Estimates, from a fitted model

Table. ML-estimated band gap [eV].
Cd4GeSe6Mn0.0025Co0.0025 1.74
K2Ga2Se5 2.16
Hf0.6Zr0.4SiO4 7.08
FeI1.2Cl0.8 4.36
Mn3CoH6O10 1.72
Cu1.001In3.5088Tm0.8772Se8.613 1.11
Ge4P4Ru 1.46
La2Se4O11 4.86